Ru₃Tl on top of a-HfSiO₄, with 7 O/nm² at the interface; ML-r²SCAN (remark: a learned potential made the glass; this method failed a lab check); effective work function: 5.31 eV
SrGa2O4 in P21/c, interstitial O; ML-r²SCAN with HSE06 band edges (remark: further charges may be stable); (0/−) CTL above the VBM: 2.70 eV
(010)-oriented Hf₆Zr₂NbW₉ surface in Cmmm, no. 65; ML-r²SCAN; surface energy per unit area: 2.36 J m⁻²
CuPd(110)/ThH2-structured Pt₂Si(100) interface; ML-r²SCAN+rVV10 (remark: this method failed a lab check); reversible work per unit area to separate the interface into two free surfaces: 3.34 J m⁻²
monolayer MoSSe (Se side down) on Pb(100); ML-r²SCAN+rVV10 with HSE06 band edges (remark: this method failed a lab check); electron Schottky barrier: 0.64 eV
amorphous Sc60Sb40 oxide; an ML model of a learned potential; mass density ρ_m: 4.26 g/cc
Zn5Te4Se in P3m1; ML-r²SCAN, quasi-harmonic to first order; direction-averaged linear expansion coefficient α_L(300 K) computed with the r2SCAN functional: 8.4 ×10⁻⁶ K⁻¹
crystalline MoYC₂ on top of a-ZrO₂, with 7 O/nm² at the interface; ML-r²SCAN (remark: a learned potential made the glass; this method failed a lab check); effective work function: 3.72 eV
K₂Sr₂CrBiTe₄ in P1̄, no. 2; ML-r²SCAN; hole effective mass m_p*: 1.89 m0
Ba₅SrMg₂Ge₄S₄O₁₂ in P2, no. 3; ML-r²SCAN; electronic contribution to the dielectric constant from r2SCAN: 3.64
amorphous Hf34Ag33Zn33 oxide; ML-r²SCAN (remark: a learned potential made the glass); static dielectric constant: 17.5
F-43m GaAs(110) on P6/mmm BaAg5(10-10); ML-r²SCAN+rVV10 (remark: this method failed a lab check); work per unit area to separate the interface into two free surfaces: 1.13 J m⁻²
Ba₂Sn₃O₈ in C2/m, no. 12, substitutional N impurity at the O site (NO), in the growth that favours it most; ML-r²SCAN with HSE06 band edges (remark: further charges may be stable); energy of defect formation with the Fermi level at the gap centre: 3.06 eV
CuGa7 in Fm-3m, (211) surface; ML-r²SCAN; surface energy per unit area: 0.49 J m⁻²
cobalt trifluoride in C2/m, no. 12; ML-HSE06; electronic dielectric constant: 2.69
crystalline Hf₃TaN₄ on top of a-Al₂O₃, with 2 O/nm² at the interface; ML-r²SCAN (remark: a learned potential made the glass); work of adhesion W_ad for rigid separation: 3.10 J m⁻²